Surrogate-model predictions

## orthorhombic AgCuS(010) on a chalcopyrite MgGeP2(001) substrate
surrogate r2SCAN+rVV10 results
W_sep: 1.4 J m-2

## L12 PaIr3(110) on a cubic ZnGa2O4(100) substrate
surrogate r2SCAN+rVV10 results
remark: this method failed a lab check: work of separation
W_sep: 3.76 J m-2

## tetragonal CuAl2(110) on a hexagonal Ta4AlC3(0001) substrate
surrogate r2SCAN+rVV10 results
W_sep: 3.85 J m-2

## cubic TiIr3(110) on a cubic ZrRu(110) substrate
surrogate r2SCAN+rVV10 results
W_sep: 5.28 J m-2

## 3C-Ag(100) on an orthorhombic Nb3B4(001) substrate
surrogate r2SCAN+rVV10 results
W_sep: 2.71 J m-2

## monoclinic Pt5Se4(001) on a M-GdNbO4(110) substrate
surrogate r2SCAN+rVV10 results
remark: this method failed a lab check: work of separation
W_sep: 0.66 J m-2

## Fm-3m PmPo(100) on Fd-3m YIr2(111)
surrogate r2SCAN+rVV10 results
W_sep: 2.19 J m-2

## α-SrTa2O6(001) on a β-ZrMo2O8(001) substrate
surrogate r2SCAN+rVV10 results
W_sep: 1.05 J m-2

## tetragonal TiAlN2(001) [rock salt (100)] on a B1 NdTe(100) substrate
surrogate r2SCAN+rVV10 results
W_sep: 1.06 J m-2

## Fd-3m TiW(110) [bcc (110)] on Pm-3m TaIr3(110)
surrogate r2SCAN+rVV10 results
W_sep: 5.83 J m-2

## monoclinic BiS2(10-1) on a tetragonal BaZrN2(001) substrate
surrogate r2SCAN+rVV10 results
W_sep: 1.19 J m-2

## P63/mmc AuSn(10-11) on P41212 Ti5Si4(001)
surrogate r2SCAN+rVV10 results
W_sep: 2.76 J m-2

## β-YF3-structured YF3(001)–Ag(001) interface
surrogate r2SCAN+rVV10 results
remark: this method failed a lab check: a work of adhesion's change between two substrates
W_sep: 0.55 J m-2

## AlB2-type YbSi2(11-20) on a ζ-Fe2N-type W2C(111) substrate
surrogate r2SCAN+rVV10 results
W_sep: 3.2 J m-2

## rhombohedral Ga2O3(01-12) on a cubic Rb2S(110) substrate
surrogate r2SCAN+rVV10 results
W_sep: 0.8 J m-2

## Pa-3 CuS2(100) on Cmcm YGe3(010)
surrogate r2SCAN+rVV10 results
W_sep: 2.44 J m-2

## monoclinic Pd7Se2(001) on a tetragonal BaSrTi2O6(110) [perovskite (100)] substrate
surrogate r2SCAN+rVV10 results
remark: this method failed a lab check: work of separation
W_sep: 1.19 J m-2

## skutterudite IrAs3(110) on a cubic ErNiSb(110) substrate
surrogate r2SCAN+rVV10 results
W_sep: 2.34 J m-2

## tetragonal ZrS(001) on a monoclinic ZrSe3(001) substrate
surrogate r2SCAN+rVV10 results
remark: this method failed a lab check: work of separation
W_sep: 1.04 J m-2

## Fd-3m YPt2(110) on P6/mmm TiB2(0001)
surrogate r2SCAN+rVV10 results
W_sep: 4.98 J m-2

## hexagonal Sr(10-11) on a rhombohedral PdCoO2(01-12) substrate
surrogate r2SCAN+rVV10 results
W_sep: 2.26 J m-2

## rhombohedral Al4C3(0001) on a hexagonal perovskite Ba5Nb4O15(0001) substrate
surrogate r2SCAN+rVV10 results
W_sep: 0.73 J m-2

## cubic YPd3(111) on a hexagonal YCu5(0001) substrate
surrogate r2SCAN+rVV10 results
W_sep: 3.44 J m-2

## Fm-3m Ca(100) on I4/mcm Mo2B(211)
surrogate r2SCAN+rVV10 results
W_sep: 2.31 J m-2

## Rh(111) on ZrC(110) (rock salt structure)
surrogate r2SCAN+rVV10 results
remark: this method has passed no lab check, and failed one on pairs that react
W_sep: 4.96 J m-2

## hexagonal Tc(0001) on a monoclinic ZrSe3(001) substrate
surrogate r2SCAN+rVV10 results
remark: this method failed a lab check: work of separation
W_sep: 1.83 J m-2

## M′-fergusonite-structured YTaO4(−111)–Al(001) interface
surrogate r2SCAN+rVV10 results
remark: this method failed a lab check: a work of adhesion's change between two substrates
W_sep: 0.82 J m-2

## cubic Yb(111) on a pyrochlore Bi2Ru2O7(111) substrate
surrogate r2SCAN+rVV10 results
W_sep: 3.84 J m-2

## rhombohedral Zr3O(10-11) on a monoclinic Ir4Si5(001) substrate
surrogate r2SCAN+rVV10 results
W_sep: 3.93 J m-2

## Cmcm ZrSi(010) on I41/a CaMoO4(001)
surrogate r2SCAN+rVV10 results
remark: this method failed a lab check: work of separation
W_sep: 1.12 J m-2

## hexagonal Zr5Si3(10-10) on an orthorhombic GdScO3(001) substrate
surrogate r2SCAN+rVV10 results
remark: this method failed a lab check: work of separation
W_sep: 2.58 J m-2

## rhombohedral Ni3C(01-12) on a SnSe(100) (Pnma) substrate
surrogate r2SCAN+rVV10 results
remark: this method failed a lab check: work of separation
W_sep: 2.26 J m-2